{"formula": "P63/mmc Pm(0001) on Fm-3m GeTe(100)", "xc": "ML-r2SCAN+rVV10", "remark": "this method failed a lab check", "work of separation W_sep [J m⁻²]": 2.29}
{"formula": "C₁₄H₁₈MgO", "sg": "C2/c", "xc": "ML-r2SCAN+rVV10", "hole effective mass [mₑ]": 7.8}
{"formula": "BaZnAl₂", "sg": "R3̄m", "xc": "ML-r2SCAN meta-GGA", "ΔE_f [eV atom⁻¹]": -0.24}
{"formula": "Sr₄Zn₂Rh₆W", "sg": "Amm2", "xc": "ML-r2SCAN+rVV10", "predicted band gap E_g [eV]": 0.00}